Estimates for ideal, clean interfaces

[surrogate r2SCAN+rVV10] tetragonal CaO2 (001)/rhombohedral SmSI (0001): ideal work of separation (W_sep) = 0.27 J/m2
[surrogate r2SCAN+rVV10] hexagonal TaB2 (10-11)/cubic YP (100): ideal work of separation (W_sep) = 1.45 J/m2
[surrogate r2SCAN+rVV10] MAX-phase Ti2GaN (0001)/trigonal Ag2F (10-10): ideal work of separation (W_sep) = 4.22 J/m2
[surrogate r2SCAN+rVV10] cubic PbS (111)/hexagonal SrIn2P2 (0001): ideal work of separation (W_sep) = 0.77 J/m2
[surrogate r2SCAN+rVV10] 4H SiC (11-20)/rock-salt LiH (100): ideal work of separation (W_sep) = 1.54 J/m2
[surrogate r2SCAN+rVV10] cubic TiW (100) [bcc (100)]/L12 ThRh3 (100): ideal work of separation (W_sep) = 5.98 J/m2
[surrogate r2SCAN+rVV10] cubic HfPdSn (100)/rhombohedral AgScO2 (01-12): ideal work of separation (W_sep) = 1.97 J/m2
[surrogate r2SCAN+rVV10] Fm-3m Au(100) on P-31m SrSb2O6(10-12) (remark: this method failed a lab check: work of separation): ideal work of separation (W_sep) = 0.87 J/m2
[surrogate r2SCAN+rVV10] Fm-3m NaCl(100) on Cmcm DyCl3(001): ideal work of separation (W_sep) = 0.15 J/m2
[surrogate r2SCAN+rVV10] cubic Laves phase PrPt2 (110)/B2 TiRe (110): ideal work of separation (W_sep) = 4.01 J/m2
[surrogate r2SCAN+rVV10] rhombohedral CaPtF6 (01-12)/rhombohedral CuInO2 (01-12): ideal work of separation (W_sep) = 0.65 J/m2
[surrogate r2SCAN+rVV10] orthorhombic NiSi (001)/cubic RuSi (100) (remark: this method failed a lab check: work of separation): ideal work of separation (W_sep) = 3.39 J/m2